Values estimated by a neural network for real and hypothetical materials.

Q: What does ML-HSE06 hybrid DFT give for trigonal vanadium(V) oxide (01-12) (P-3m1) (from the bulk band edges)?
A: The VBM depth below vacuum is 9.4 eV.

Q: What does ML-r2SCAN meta-GGA give for the (100) surface of BaSrSn (Pnma) (from the bulk band edges)?
A: The VBM depth below vacuum is 2.0 eV.

Task: estimate the ML-HSE06 hybrid DFT result for rhombohedral LiO6TaTe (01-15) (R3) (from the bulk band edges).
Answer: VBM depth below vacuum 9.3 eV

Q: What does ML-HSE06 hybrid DFT give for the (101) surface of Ho(TeO3)Cl (Pnma) (from the bulk band edges) (remark: 4f levels left out)?
A: The VBM depth below vacuum is 8.3 eV.